## GaYOx glass (Ga:Y = 90:10)
ML-DFT (r2SCAN) results
remark: a learned potential made the glass
E_form: -2.37 eV per atom

## ZnH4C4O4 [C2]
ML-hybrid DFT (HSE06) results
E_f: -0.79 eV per atom

## cubic Ge [Fd-3m, No. 227], Ni(Ge)
ML-DFT (r2SCAN) results
remark: further charges may be stable
charge-state transition level (0/-) referenced to the VBM: 0.28 eV

## monoclinic Ba2CaSnS4 [P2/m, No. 10]
ML-r2SCAN+rVV10 results
electron effective mass m*: 0.45 m0